Formula; Symmetry; System; Functional; Remark; Result
orthorhombic Li2Ag2SnPd10Au; #25; (100) facet; ML-DFT-r2SCAN; -; work function 4.7 eV
amorphous Ni71Ta20Co4W5; -; -; ML-DFT-r2SCAN; "a learned potential made the glass; the modulus is about 15% above a fully relaxed glass's"; Young's modulus 149 GPa
amorphous Si82Zr10Al8 oxynitride with 67% N; -; -; ML-r²SCAN+rVV10; a learned potential made the glass; density 3.2 g/cm³
a-Si0.67La0.33O0.734N0.734; -; -; ML-r²SCAN+rVV10; a learned potential made the glass; formation energy -2.3 eV/atom
monoclinic yttrium copper selenide (YCuSe2); #12; nickel-for-copper substitution (Ni(Cu)); ML-r²SCAN with HSE06 band edges; further charges may be stable; transition level above valence band (+1/0) 0.4 eV
monoclinic Ag2OF2; #12; single F ↔ O site swap, charge: 0; ML-DFT-r2SCAN; -; energy to exchange two nearby atoms 2.3 eV
triclinic Np2Co2AgS8O; #2; -; ML-DFT-HSE06; -; predicted band gap 0.1 eV
CaNiBN; P4/nmm; -; ML-r²SCAN, quasi-harmonic to first order; -; mean linear thermal expansion at 300 K by r2SCAN 10 10⁻⁶/K
triclinic AgCaPS4; #2; -; ML-DFT-HSE06; -; predicted band gap 3.2 eV
monoclinic intermetallic Zr2Au6Al; #12; -; ML-DFT-r2SCAN; -; energy of formation -0.5 eV per atom
tetragonal magnesium lead tin phosphide (Mg2PbSnP4); #82; -; ML-r²SCAN+rVV10; -; shear modulus 27 GPa
triclinic yttrium zirconium nitride (YZr6N); #2; (010) facet; ML-DFT-r2SCAN; -; surface energy 1.6 J/m²
orthorhombic sodium gold bismuth arsenide (Na4Au2BiAs); #38; temperature: 300; ML-DFT-r2SCAN; -; mean lattice thermal conductivity with one isotope of each element at 300 K by the Boltzmann equation in r2SCAN 0.7 W/(m K)
Cu3Ga; P4/mmm; -; ML-DFT-r2SCAN; -; plasma frequency 8.9 eV
a-HfSiO4/crystalline MoTiC2 interface; -; -; ML-DFT-r2SCAN; a learned potential made the glass; unrelaxed work of separation 0.8 J/m²
a-Ti0.61Ge0.39O1.43N0.38; -; -; an ML model of a learned potential; -; density 4.2 g/cm³